Machine-learning estimates, not calculations

Task: estimate the estimated hybrid DFT (HSE06) result for a strontium-on-silicon substitution next to a niobium-on-silicon substitution in zircon-type hafnium silicate.
Answer: E_b for (Nb_Si–Sr_Si)⁰ from Nb_Si⁺¹ + Sr_Si⁻¹ (positive if bound) 0.66 eV

Task: estimate the surrogate hybrid DFT (HSE06) result for a hydrogen interstitial next to a nickel-on-yttrium substitution in cubic yttrium oxide (Ia-3).
Answer: E_b for (Ni_Y–Hᵢ)⁰ from Ni_Y⁻¹ + Hᵢ⁺¹ (positive if bound) 0.99 eV

Task: estimate the estimated hybrid DFT (HSE06) result for a titanium-on-hafnium substitution next to a copper-on-hafnium substitution in ferroelectric orthorhombic hafnium oxide.
Answer: E_b for (Cu_Hf–Ti_Hf)⁺¹ from Cu_Hf⁺¹ + Ti_Hf⁰ (positive if bound) 0.4 eV

Q: What does ML-predicted hybrid DFT (HSE06) give for P on Si's site next to interstitial Cr in diamond cubic Si (Fd-3m) (remark: shallow levels aren't counted)?
A: The ε(+1/+2) − E_v is 0.57 eV.

Task: estimate the ML-estimated hybrid DFT (HSE06) result for a hydrogen interstitial next to a chlorine interstitial in Si₂N₂O (disilicon dinitride oxide) (Cmc2₁) (remark: shallow levels aren't counted).
Answer: ε(-2/0) − E_v 4.9 eV

Task: estimate the surrogate hybrid DFT (HSE06) result for Ti on Ge's site next to a vacancy of Ge in alpha-quartz GeO2 (P3121).
Answer: E_b for E_F at midgap (positive if bound) 1.07 eV

Task: estimate the estimated hybrid DFT (HSE06) result for Ca on Sn's site next to Zn on Sn's site in rutile SnO2 (P42/mnm).
Answer: E_b for (Ca_Sn–Zn_Sn)⁺¹ from Ca_Sn⁰ + Zn_Sn⁺¹ (positive if bound) 1.41 eV

Task: estimate the estimated hybrid DFT (HSE06) result for an oxygen interstitial next to a nickel interstitial in zinc blende indium phosphide (F-43m).
Answer: E_b for E_F at the VBM (positive if bound) 0.27 eV